formula	symmetry	method	direction-averaged linear expansion coefficient α_L(300 K) computed with the r2SCAN functional [ppm/K]
In16SiSb15	I-43m	ML-r2SCAN, quasi-harmonic to first order	6